Machine-learning estimates, not calculations

{"compound": "BN", "space_group": "F-43m", "system": "Nb on B's site next to a vacancy of B", "method": "surrogate HSE06", "E_b for (Nb_B-V_B)′′′ from Nb_B^× + V_B′′′ (positive if bound) [eV]": 1.94}
{"compound": "α-Al2O3", "space_group": "R-3c", "system": "Zn_Al-Cr_i", "method": "ML-estimated HSE06", "E_b for (Zn_Al-Cr_i)′′ from Zn_Al′ + Cr_i′ (positive if bound) [eV]": 0.06}
{"compound": "diamond-cubic Ge", "system": "V_Ge-Co_i", "method": "surrogate HSE06", "E_b for Fermi level at the valence band maximum (positive if bound) [eV]": 1.09}
{"compound": "4H-CSi", "system": "O_C-Pd_C", "method": "estimated HSE06", "E_b for (O_C-Pd_C)^× from O_C^• + Pd_C′ (positive if bound) [eV]": 2.06}
{"compound": "polar orthorhombic HfO2", "space_group": "Pca21", "system": "Be_Hf-S_O", "method": "ML-predicted HSE06", "E_b for Fermi level at the host's own trapped hole's level (positive if bound) [eV]": 3.28}
{"compound": "HfZrO4", "space_group": "Pc", "system": "Be on Hf's site next to Ca on Zr's site, an ordered alloy", "method": "surrogate HSE06", "E_b for (Be_Hf-Ca_Zr)′′ from Be_Hf^× + Ca_Zr′′ (positive if bound) [eV]": 1.25}
{"compound": "Cu2O", "space_group": "Pn-3m", "system": "C_Cu-Mg_Cu", "method": "ML-estimated HSE06", "E_b for (C_Cu-Mg_Cu)^× from C_Cu^× + Mg_Cu^× (positive if bound) [eV]": 1.28}
{"compound": "diamond cubic Si", "system": "Li_Si-Pt_Si", "method": "ML-estimated HSE06", "E_b for Fermi level in the middle of the gap (positive if bound) [eV]": 2.15}
{"compound": "α-quartz SiO2", "space_group": "P3221", "system": "Hf on Si's site next to Se on O's site", "method": "surrogate HSE06", "E_b for (Hf_Si-Se_O)^•••• from Hf_Si^× + Se_O^•• + 2 h⁺ (positive if bound) [eV]": 2.37}
{"compound": "monoclinic Ga2O3", "system": "La_Ga-Cu_i", "method": "surrogate HSE06", "E_b for neutral defects (positive if bound) [eV]": 0.2}
{"compound": "monoclinic O2Zr", "space_group": "P21/c", "system": "O_Zr-Cr_i", "method": "ML-predicted HSE06", "E_b for (O_Zr-Cr_i)^•• from O_Zr^× + Cr_i^•• (positive if bound) [eV]": 1.63}
{"compound": "wurtzite AlN", "space_group": "P63mc", "system": "Sc on Al's site next to interstitial Be", "method": "estimated HSE06", "E_b for Fermi level at the valence band maximum (positive if bound) [eV]": 0.36}